Predictions of a model fitted to DFT for real and hypothetical materials:

Calculations on SrCa2SiH2 in Cmcm with ML-r2SCAN yield a cohesive energy with spin-orbit coupling of 3.1 eV/atom.